According to ML-r2SCAN meta-GGA, a single rhodium impurity atom in Nb has a heat of solution from its element of -1.41 eV.
At the ML-r2SCAN meta-GGA level, Ta3 Zr4(11-23) in R-3m, #166 shows a surface energy of 1.95 J/m2.
At the ML-r2SCAN meta-GGA level, BiGaMoO6 in P42nm (at 300 K) shows an isotopically pure lattice thermal conductivity of 2.76 W/(m K).
According to ML-HSE06 + SOC, Hg0.6875Mg0.3125Se0.625Te0.375/Zn0.3125Mg0.6875Se0.3125Te0.6875 on CdSe0.6875Te0.3125(001) (remark: this method failed a lab check) has an electron barrier from the first layer into the second of 1.50 eV.
At the ML-r²SCAN+rVV10 level, double-layer NiGa₂Se₄ (remark: this method failed a lab check) shows a work of separation of 0.272 J/m².
According to ML-r²SCAN+rVV10, amorphous Ba₄₃Se₅₇ (remark: a learned potential made the glass) has a density of 5.10 g/cm³.
At the ML-r2SCAN meta-GGA level, the Hf–Rh antisite pair in Co5 Hf6 Rh1 in C2/m, #12 (charge: 0) shows an energy to exchange two nearby atoms of 2.22 eV.
According to ML-r²SCAN+rVV10, rhenium(0001) bonded to WC-terminated ditungsten carbide (110) (remark: this method failed a lab check) has a work of separation of 5.07 J/m².
At the ML-r²SCAN+U+rVV10 level, Bi1 Co4 Cu3 O12 in Im-3, #204 shows a predicted band gap of 0.75 eV.
According to ML-r²SCAN with HSE06's shift, amorphous Si₁₈Te₄₇Zr₃₅ (remark: a learned potential made the glass; this method failed a lab check) has a predicted Tauc gap of 1.48 eV.
At the ML-r²SCAN+rVV10 level, amorphous Si59Zn41 oxide (remark: a learned potential made the glass) shows a Young's modulus of 67 GPa.
According to ML-r²SCAN+U, Cr2 Mg1 O6 in C2/m, #12 has a mean electron effective mass of 6.6 m_e.